ML-r2SCAN predicts that HfTaNi6 [P-6m2] has a mean sound speed of 3.1 km/s. ML-r2SCAN predicts that In1 Ru1 Zr6 [R-3, rhombohedral] has a mean sound speed of 2.7 km/s. ML-r2SCAN predicts that P2 S1 V3 [Pmmm, orthorhombic] has a mean sound speed of 4.9 km/s. ML-r2SCAN gives O11 Pt1 Ra1 Sr2 Ti3 [Immm, orthorhombic] a mean sound speed of 4.3 km/s. ML-r²SCAN+rVV10 gives KSbTe2 [R-3m] a mean sound speed of 2.2 km/s. ML-r2SCAN predicts that Ca1 Ge2 Mg4 P3 Ta1 [P3m1, trigonal] has a mean sound speed of 3.6 km/s. ML-r2SCAN predicts that N14 Ti2 Zr15 [Pmma, orthorhombic] has a mean sound speed of 4.9 km/s. ML-r2SCAN gives N2 Sc2 Ti1 [C2/m, monoclinic] a mean sound speed of 5.7 km/s.